A fitted model's guesses

We ran ML-r2SCAN+rVV10 on BeO (101̄0) with a Cu (001) overlayer (remark: this method failed a lab check) and found that its work of separation is 0.71 J/m².
We ran ML-r2SCAN+rVV10 on ZnWO₄ (010) with a Hf (0001) overlayer (remark: this method failed a lab check) and found that its work of separation is 2.74 J/m².
When Au(111) on SrHfO3(001) (orthorhombic perovskite structure) is calculated with ML-r2SCAN+rVV10 (remark: this method failed a lab check), the work of separation is 0.90 J/m².
When K-terminated KMgF₃ (001) with a TiN (001) overlayer is calculated with ML-r2SCAN+rVV10 (remark: this method failed a lab check), the work of separation is 0.31 J/m².
We ran ML-r2SCAN+rVV10 on Nb(110) on GeO2(101) (rutile structure) (remark: this method failed a lab check) and found that its work of separation is 3.98 J/m².
When Ta₂O₅ (111) with a La (111) overlayer is calculated with ML-r2SCAN+rVV10 (remark: this method failed a lab check), the work of separation is 2.14 J/m².
When PdSi (111) with a Re (0001) overlayer is calculated with ML-r2SCAN+rVV10 (remark: this method failed a lab check), the work of separation is 3.83 J/m².
When MgO (110) with a Pb (111) overlayer is calculated with ML-r2SCAN+rVV10 (remark: this method failed a lab check), the work of separation is 0.89 J/m².
We ran ML-r2SCAN+rVV10 on CeO₂ (111) with an Ag (111) overlayer (remark: this method failed a lab check) and found that its work of separation is 0.88 J/m².
We ran ML-r2SCAN+rVV10 on N-terminated Ta₂N (0001) with a Pt (111) overlayer (remark: this method failed a lab check) and found that its work of separation is 2.25 J/m².
When tetragonal zirconia-structured HfO₂ (101) with a Cd (0001) overlayer is calculated with ML-r2SCAN+rVV10 (remark: this method failed a lab check), the work of separation is 0.51 J/m².
When Mo₂N (101) with a Fe (110) overlayer is calculated with ML-r2SCAN+rVV10 (remark: this method failed a lab check), the work of separation is 4.08 J/m².
We ran ML-r2SCAN+rVV10 on Fe(110) on MgCO3(10−14) (calcite structure) (remark: this method failed a lab check) and found that its work of separation is 0.67 J/m².
We ran ML-r2SCAN+rVV10 on PbO (001) with a Sc (0001) overlayer (remark: this method failed a lab check) and found that its work of separation is 0.98 J/m².
When NiAl(110) on VC(110) (rock salt structure) is calculated with ML-r2SCAN+rVV10 (remark: this method failed a lab check), the work of separation is 3.85 J/m².
When LaGaO₃ (010) with a K (110) overlayer is calculated with ML-r2SCAN+rVV10 (remark: this method failed a lab check), the work of separation is 1.58 J/m².
We ran ML-r2SCAN+rVV10 on tetragonal zirconia-structured HfO₂ (001) with a CuAu (101) overlayer (remark: this method failed a lab check) and found that its work of separation is 0.78 J/m².
When CoSi (001) with a Pt (001) overlayer is calculated with ML-r2SCAN+rVV10 (remark: this method failed a lab check), the work of separation is 4.44 J/m².
When rutile-structured SiO₂ (110) with a Mg (0001) overlayer is calculated with ML-r2SCAN+rVV10 (remark: this method failed a lab check), the work of separation is 1.05 J/m².
We ran ML-r2SCAN+rVV10 on WB (110) with a Ti (0001) overlayer (remark: this method failed a lab check) and found that its work of separation is 5.03 J/m².
We ran ML-r2SCAN+rVV10 on BaSO₄ (100) with a RuAl (110) overlayer (remark: this method failed a lab check) and found that its work of separation is 0.55 J/m².
When Ni₂Si (101) with a CuPd (110) overlayer is calculated with ML-r2SCAN+rVV10 (remark: this method failed a lab check), the work of separation is 3.66 J/m².
When Ti₂N (101) with a Sn (100) overlayer is calculated with ML-r2SCAN+rVV10 (remark: this method failed a lab check), the work of separation is 2.40 J/m².
We ran ML-r2SCAN+rVV10 on LaInO₃ (100) with a Be (0001) overlayer (remark: this method failed a lab check) and found that its work of separation is 1.98 J/m².
We ran ML-r2SCAN+rVV10 on NiSi₂ (111) with a Ru (0001) overlayer (remark: this method failed a lab check) and found that its work of separation is 4.06 J/m².
We ran ML-r2SCAN+rVV10 on Ag(111) on MgWO4(010) (wolframite structure) (remark: this method failed a lab check) and found that its work of separation is 0.54 J/m².
When TiC (001) with an Ir (001) overlayer is calculated with ML-r2SCAN+rVV10 (remark: this method failed a lab check), the work of separation is 4.06 J/m².
We ran ML-r2SCAN+rVV10 on BaF₂ (111) with a Zn (0001) overlayer (remark: this method failed a lab check) and found that its work of separation is 0.39 J/m².
When ε-TaN-structured TaN (112̄0) with a Pb (111) overlayer is calculated with ML-r2SCAN+rVV10 (remark: this method failed a lab check), the work of separation is 0.86 J/m².
We ran ML-r2SCAN+rVV10 on C-terminated Ti₃AlC (111) with an Y (0001) overlayer (remark: this method failed a lab check) and found that its work of separation is 3.59 J/m².
When Ni(001) on Sc-ended ScB2(0001) (aluminium diboride structure) is calculated with ML-r2SCAN+rVV10 (remark: this method failed a lab check), the work of separation is 4.59 J/m².
When Pt(111) on Y2O3(110) (bixbyite structure) is calculated with ML-r2SCAN+rVV10 (remark: this method failed a lab check), the work of separation is 1.56 J/m².